Al3LaRu4Sc2Th2 (Amm2) | ML-r²SCAN | formation energy from the elements: -0.57 eV/atom
AsNbO5 (Pnma), (101) slab | ML-r²SCAN | ionisation energy: 7.98 eV